Rough figures, taken from calculations and perturbed at random

{"compound": "bixbyite indium sesquioxide", "space_group": "Ia3̄", "system": "Zn replacing In adjacent to an interstitial F atom", "method": "approximate hybrid DFT (HSE06)", "remark": "Zn_In–F_i can rearrange into a lower defect; F_i can rearrange into a lower defect", "binding energy (Zn_{In} (q = -1) + Fᵢ (q = -1) -> (Zn_{In}–Fᵢ) (q = -2), isolated defects minus complex) [eV]": -0.37}